crystal  theory  remark  VBM of the first layer relative to the second layer [eV]
InAlP (25% In)/SiGe (62.5% Ge), strained to In0.8125Ga0.1875As0.3125P0.6875 (110)  ML-HSE06 + spin-orbit coupling  this method failed a lab check  -1.05
InGaAs (50% In)/GaAsSb (81.25% Sb), strained to In0.6875Ga0.3125As (001)  ML-HSE06 + spin-orbit coupling  this method failed a lab check  -0.55
ZnCdSe (43.75% Zn)/Zn0.8125Cd0.1875S0.1875Se0.8125, strained to Zn0.75Cd0.25Se (001)  ML-HSE06 + spin-orbit coupling  this method failed a lab check  0.11
Al0.1875Ga0.8125As/Si0.875Sn0.125 on In0.25Al0.75As(001)  ML-HSE06 + spin-orbit coupling  this method failed a lab check  -0.18